Machine-learning estimates (not first-principles results).

ML-r2SCAN predicts that the (110) surface of CuWO4 (P2/c) (from the bulk band edges) has an ionization potential of 7.58 eV.
ML-r2SCAN+rVV10 predicts that Na7Cd2 (P-3m1) has an E_f of -0.03 eV per atom.
an ML model of the study of a defect (r2SCAN, against HSE06's band edges) predicts that C_{Ca} in Ca6CO8 (Fm-3m, #225) (remark: further charges may be stable) has an E_form (mid-gap Fermi level, growth conditions favoring the defect) of 3.21 eV.
ML-r2SCAN predicts that TiZnPd2 (P4/mmm) has a bulk elastic modulus of 162 GPa.
ML-r2SCAN gives ScNi on amorphous Al2O3 (remark: a learned potential made the glass) a work of separation with slabs frozen at the interface geometry of 3.23 J m-2.
ML-r2SCAN gives WRe4C3 (P-6m2, #187) a bare plasma frequency ωpl of 4.28 eV.
ML-r2SCAN+rVV10 predicts that the B1 neodymium monotelluride (100)/cubic iridium(110) interface (remark: this method failed a lab check) has a work of separation per unit area of 3.15 J m-2.
ML-r2SCAN predicts that amorphous Ge89Zr11 oxide (remark: a learned potential made the glass) has a low-frequency dielectric constant of 6.72.
ML-r2SCAN+rVV10 predicts that Rb3LuNi3PoBr7Cl3 (P-1) has a me* of 7.9 m_e.
ML-r2SCAN, quasi-harmonic to first order predicts that AsIrSe3 (Pnma, #62) has an average linear CTE at 300 K (r2SCAN) of 10.1 ppm/K.
ML-r2SCAN gives CaTh2Ir2 (P4/mbm, #127) a modulus of rigidity of 25.6 GPa.
ML-r2SCAN+U and HSE06 gives Cu2Ti2GeO8 (P21, #4) an ε(0) of 19.1.